| formula | symmetry | system | method | remark | transition level above valence band (+1/0) [eV] |
|---|---|---|---|---|---|
| Mg3N2 | Ia-3 | La on Mg's site | ML-r²SCAN with HSE06 band edges | further charges may be stable | 2.72 |
| monoclinic Ba₂InGeN | P2₁/m | La substituting for Ba | ML-HSE06 hybrid DFT | further charges may be stable | 0.34 |
| cubic Bi₁₂SiO₂₀ | I23 | Te substituting for Bi | ML-r²SCAN with HSE06 band edges | further charges may be stable | 3.04 |
| Y3ScO6 | R-3 | Zr on Y's site | ML-DD-RSH-CAM | further charges may be stable | 6.60 |
| monoclinic C₄H₅N₉Ga | P2₁/c | H monovacancy | ML-r²SCAN+rVV10 with HSE06 band edges | further charges may be stable | 1.69 |
| Ba2TiTe4 | P21/m | Te vacancy | ML-r²SCAN+rVV10 with HSE06 band edges | further charges may be stable | 1.46 |
| SrCa3Ge2 | Pmc21 | interstitial Ca | ML-HSE06 hybrid DFT | further charges may be stable | 0.81 |
| rhombohedral ordered Sn₀.₈Ge₀.₂Te₀.₈Se₀.₂ | R3m | Te-on-Ge antisite defect | ML-HSE06 hybrid DFT | further charges may be stable | 0.10 |
| PbMg2ZrO6 | R3 | Cl on O's site | ML-r²SCAN with HSE06 band edges | further charges may be stable | 3.23 |
| Mg2Si | Fm-3m | P on Si's site | ML-r²SCAN with HSE06 band edges | further charges may be stable | 0.56 |
| tetragonal Cs₂VOF₅ | I4mm | O monovacancy | ML-HSE06 hybrid DFT | further charges may be stable | 3.16 |
| tetragonal ordered Cd₀.₈Zn₀.₂Se | I4̄ | As substituting for Se | ML-HSE06 hybrid DFT | further charges may be stable | 0.17 |
| monoclinic Lu₂SiO₅ | C2/c | Zr substituting for Lu | ML-r²SCAN with HSE06 band edges | further charges may be stable | 5.36 |
| orthorhombic CaSc₂S₄ | Pnma | La substituting for Ca | ML-r²SCAN with HSE06 band edges | further charges may be stable | 2.24 |
| monoclinic RbTaO₃ | C2/m | Mo substituting for Ta | ML-r²SCAN with HSE06 band edges | further charges may be stable | 3.24 |
| CsNb4Br11 | Pmma | Te on Br's site | ML-r²SCAN+rVV10 with HSE06 band edges | further charges may be stable | 0.12 |
| rhombohedral La₆MoO₁₂ | R3̄ | Zr substituting for La | ML-r²SCAN with HSE06 band edges | further charges may be stable | 2.70 |
| Mg8CoCuH26Ir4 | P63/mmc | interstitial Co | ML-r²SCAN with HSE06 band edges | further charges may be stable | 2.02 |
| pyrite-type SiN₂ | - | O substituting for N | ML-HSE06 hybrid DFT | further charges may be stable | 1.70 |
| triclinic CsSnSe₃ | P1̄ | Br substituting for Se | ML-r²SCAN+rVV10 with HSE06 band edges | further charges may be stable | 1.45 |
| orthorhombic Cd₂TaN₃ | Cmc2₁ | Ta monovacancy | ML-HSE06 hybrid DFT | further charges may be stable | 2.03 |
| orthorhombic Mn₃VSe₄ | Cmm2 | Mn-on-Se antisite defect | ML-DD-RSH-CAM | further charges may be stable | 1.28 |
| tetragonal CsScO(CN₂) | P4/nmm | Cl substituting for O | ML-HSE06 hybrid DFT | further charges may be stable | 3.19 |
| Rb3GePSe7 | P-1 | Cl on Se's site | ML-HSE06 hybrid DFT | further charges may be stable | 1.18 |